Learned estimates of DFT results for known or invented materials:

Mg(0001) deposited on Ta2GaC(0001) by ML-r²SCAN+rVV10 (remark: this method failed a lab check) -> work of separation 2.98 J/m²
Xe(110) deposited on Hg2GeSe4(001) by ML-r²SCAN+rVV10 (remark: this method failed a lab check) -> work of separation 0.18 J/m²
P-43m Cu3NbS4(110) on F-43m BeSe(100) by ML-r²SCAN+rVV10 (remark: this method failed a lab check) -> work of separation 0.83 J/m²
Pt3Ge(112) deposited on cubic SrZrO3(100) by ML-r²SCAN+rVV10 (remark: this method failed a lab check) -> work of separation 1.70 J/m²
Ag(100) deposited on La2Si2O7(001) by ML-r²SCAN+rVV10 (remark: this method failed a lab check) -> work of separation 0.67 J/m²
SrF2(110) deposited on Rb2TeCl6(100), lattice match 2 by ML-r²SCAN+rVV10 (remark: this method failed a lab check) -> work of separation 0.30 J/m²
ZnTe(110) deposited on LaGaO3(100) by ML-r²SCAN+rVV10 (remark: this method failed a lab check) -> work of separation 0.73 J/m²
V2AlC(0001) deposited on Ba2ZnO3(010) by ML-r²SCAN+rVV10 (remark: this method failed a lab check) -> work of separation 0.61 J/m²
P-3m1 Ge2Sb2Te5(0001) on P63mc InN(11-20) by ML-r²SCAN+rVV10 (remark: this method failed a lab check) -> work of separation 0.64 J/m²
I-4 Cu2ZnGeTe4(001) on Cmc21 Si2N2O(110) by ML-r²SCAN+rVV10 (remark: this method failed a lab check) -> work of separation 1.06 J/m²
NiGe(001) deposited on fcc Co(100) by ML-r²SCAN+rVV10 (remark: this method failed a lab check) -> work of separation 3.26 J/m²
In(101) deposited on CoSi2(110) by ML-r²SCAN+rVV10 (remark: this method failed a lab check) -> work of separation 1.87 J/m²